Every entry in this file is a machine-learned estimate of what the listed functional would return, not a calculated or measured result. Some random noise has been added.

The table lists the ML-estimated r2SCAN+rVV10 relaxed separation work for an overlayer of NiAl(110) on MoC(10-10) (tungsten carbide structure) with 1.1e15 Cl atoms per square centimetre at the buried interface (remark: this method has passed no lab check, and failed one on pairs that react) as about 0.5 J/m2.
For the Ca(111)/TaN-ended ε-Fe2N-type Ta2N(-12-11) interface after the addition of N at a coverage of 1.25 ML (remark: not checked against measurements), the ML-estimated r2SCAN interfacial work of separation is about 2.6 J/m².
ML-estimated HSE06 | the nearest-neighbour configuration of Al substituting for Si and an interstitial Nb atom in 4H-SiC | neutral-pair binding energy (positive when the pair is more stable than its separate neutral parts) | 3.2 eV
As for an interface between Zr5Ge3 and Si(001) containing C at a site normally held by Si (remark: an idealized interface), the segregation energy (dopant energy at the best interface site minus that inside the semiconductor) with ML-estimated r2SCAN comes out at -1.26 eV.
